ML estimates for possibly hypothetical materials (not simulated directly)

an ML model of the study of adsorption in HSE06 (starting from r2SCAN's structures) run on GdAg (#221), (110) face finished: adsorption energy of CO by HSE06 = -1.54 eV